Surrogate-model predictions

Task: estimate the ML-estimated r²SCAN result for Mo migration by the interstitial mechanism in Cu2O [Pn-3m] (cuprite, charge +2).
Answer: migration barrier 0.73 eV